HgCdTe2(001) (P-4m2) [zincblende (100)]/Sm2O2Se(01-11) (P-3m1) interface
functional: ML-r2SCAN+rVV10 with HSE06 band edges
remark: 4f levels left out
VBM of the film relative to the substrate: 0.54 eV

La2SiO5(10-1) (P21/c)/CaSe(100) (Fm-3m) interface
functional: ML-r2SCAN+rVV10 with HSE06 band edges
VBM of the film relative to the substrate: -2.29 eV

SiO2(001) (P41212)/InF3(10-14) (R-3c) interface
functional: ML-r2SCAN+rVV10 with HSE06 band edges
VBM of the film relative to the substrate: 1.81 eV

RbYS2(0001) (R-3m)/GaP(111)B (F-43m) interface
functional: ML-r2SCAN+rVV10 with HSE06 band edges
VBM of the film relative to the substrate: -1.08 eV

TiPtGe(110) (F-43m)/HfZrO4(110) (P-1) [baddeleyite (110)] interface
functional: ML-r2SCAN+rVV10 with HSE06 band edges
VBM of the film relative to the substrate: 3.49 eV

BAsO4(100) (I-4)/AgAlTe2(101) (I-42d) interface
functional: ML-r2SCAN+rVV10 with HSE06 band edges
VBM of the film relative to the substrate: -5.42 eV

Cmcm CaSO4(010) on Pcca BiGaO3(100), fit 2
functional: ML-r2SCAN+rVV10 with HSE06 band edges
VBM of the film relative to the substrate: -1.47 eV

SnS(100) (Pnma)/Bi2O2Te(103) (I4/mmm) interface
functional: ML-r2SCAN+rVV10 with HSE06 band edges
VBM of the film relative to the substrate: 0.16 eV

GaSb(110) (F-43m)/Dy2O2Te(103) (I4/mmm) interface
functional: ML-r2SCAN+rVV10 with HSE06 band edges
remark: 4f levels left out
VBM of the film relative to the substrate: 0.95 eV

CdSe(100) (F-43m)/Na2Se(111) (Fm-3m) interface
functional: ML-r2SCAN+rVV10 with HSE06 band edges
VBM of the film relative to the substrate: 0.59 eV

ZnAl2O4(111) (Fd-3m)/Rb2Se(111) (Fm-3m) interface
functional: ML-r2SCAN+rVV10 with HSE06 band edges
VBM of the film relative to the substrate: -0.98 eV

CuNbO3(110) (C2/m)/Se(10-10) (P3121) interface
functional: ML-r2SCAN+rVV10 with HSE06 band edges
VBM of the film relative to the substrate: -0.78 eV